# Estimates from a network trained on simulations (not simulated directly)

[ML-DFT-r2SCAN] amorphous nickel-titanium (87 at.% Ni and 13 at.% Ti) (remark: a learned potential made the glass; the modulus is about 15% above a fully relaxed glass's): E = 130 GPa
[ML-r2SCAN+D3] amorphous arsenic-sulfur (11 at.% As and 89 at.% S) (remark: a learned potential made the glass): predicted band gap Eg excluding band-tail states = 2.38 eV
[ML-DFT-HSE06] La2CdCoO6 (space group R-3): clamped-ion dielectric permittivity ε(∞) = 5.80
[ML-DFT-r2SCAN] Ti2Sn5 (space group P4/mbm, tetragonal), neutral Ti vacancy, Ti-rich conditions: defect formation energy = 1.24 eV
[ML-DFT-r2SCAN] AgLaScNbO6 (space group C2/m, monoclinic): predicted band gap = 2.54 eV
[ML-r2SCAN+U] SrCoF4 (space group I4/mcm): effective hole mass = 27.9 m_0
[ML-DFT-r2SCAN] LiNa3Mo2O8 (space group P63mc): clamped-ion dielectric permittivity ε(∞) = 2.72
[ML-r2SCAN+U and HSE06] LiV5Si2Mo2O20 (space group P63/mmc, hexagonal): clamped-ion dielectric permittivity ε(∞) = 4.44
[ML-r2SCAN+rVV10] ordered CaThBr1.5Cl4.5 (space group Fmm2, orthorhombic): conduction-band effective mass = 22.5 m_0
[ML-DFT-r2SCAN] Sc3Hf4TiN8 (space group R-3m, rhombohedral): plasma frequency = 5.85 eV
[ML-DFT-HSE06] Mg2In2Se5 (space group P-3m1, trigonal), Mn-for-Mg substitution (remark: further charges may be stable): donor level (0/+1) above Ev = 0.31 eV
[ML-DFT-r2SCAN] Al2TeS2 (space group Cc, monoclinic): heat of formation = -0.95 eV/atom
[ML-r2SCAN+rVV10] Sr3SnS(210) surface (space group Pm-3m, cubic): surface energy per unit area = 0.80 J/m²
[ML-r2SCAN+rVV10] Rb2Pt2V2OS7 (space group Pmn21, orthorhombic): shear modulus G = 9.0 GPa
[ML-r2SCANh] InRbO2 (space group R-3m, rhombohedral): clamped-ion dielectric permittivity ε(∞) = 3.58
[ML-r2SCAN+rVV10] nickel monoaluminide (110) on top of aluminum fluoride (11−20) (remark: this method failed a lab check): work of separation W_sep = 0.28 J/m²
[ML-DFT-r2SCAN] Sn (space group Fm-3m, cubic), Rh as a dilute alloying solute: E_sol relative to the pure solute element = -0.33 eV
[ML-r2SCAN+rVV10] amorphous SiBN:H (29 at.% Si, 33 at.% B, 17 at.% N and 21 at.% H, 2.413 g/cm3) (remark: a learned potential made the glass): energy of formation from the elements = -0.15 eV/atom
[ML-DFT-HSE06] RbIn(SeO4)2 (space group P-3, trigonal): predicted band gap = 5.04 eV
[ML-DFT-r2SCAN] AsIn11Zn4 (space group P-42m, tetragonal), neutral Zn vacancy, Zn-rich conditions: defect formation energy = 0.31 eV
[ML-r2SCAN and HSE06] NaLi2Ti2InF18 (space group P1, triclinic): clamped-ion dielectric permittivity ε(∞) = 2.08
[ML-r2SCAN+rVV10] ordered SrSn2.5Ge0.5Se3S (space group P21/c, monoclinic): conduction-band effective mass = 0.35 m_0
[ML-r2SCAN+rVV10] vanadium ditelluride/monolayer hafnium diselenide contact: energy per unit area to separate the interface into unrelaxed slabs = 0.27 J/m²
[ML-DFT-r2SCAN] Ba2Hf2Pt (space group Immm, orthorhombic), neutral Ba vacancy, Ba-rich conditions: defect formation energy = 1.32 eV
[ML-r2SCAN+rVV10] amorphous Nb15.8Hf10.4Ga5.4O68.4 (remark: a learned potential made the glass): energy of formation from the elements = -3.00 eV/atom
[an ML model of a dielectric-dependent hybrid + spin-orbit coupling] Sr0.5Ca0.5TiO3/LaScO3 on AgNbO3(001) (remark: this method failed a lab check): valence band offset Ev(Sr0.5Ca0.5TiO3) − Ev(LaScO3) = 0.11 eV
[ML-DFT-r2SCAN] Dy2Mo3O10(SeO3)2·H2O (space group P21/m, monoclinic) (remark: without LO-TO splitting): ω_max(Γ) = 3451 cm^-1
[ML-r2SCAN+rVV10] amorphous indium-germanium-antimony-sulfur (10 at.% In, 5 at.% Ge, 5 at.% Sb and 80 at.% S) (remark: a learned potential made the glass): energy of formation from the elements = -0.14 eV/atom
[ML-r2SCAN+rVV10] amorphous SiB:H (55 at.% Si, 25 at.% B and 20 at.% H, 2.355 g/cm3) (remark: a learned potential made the glass): E = 127 GPa
[ML-DFT-r2SCAN] FeSi64(100) surface (space group P-43m, cubic), from the bulk band edges: ionization potential (IP) = 4.87 eV
[ML-DFT-r2SCAN] MgNi4Pt (space group Cmmm, orthorhombic): plasma frequency = 4.84 eV
[ML-DFT-r2SCAN] Ge3N4 (space group P63/m, hexagonal), Mg-for-Ge substitution (remark: further charges may be stable): acceptor level (-1/0) above Ev = 0.89 eV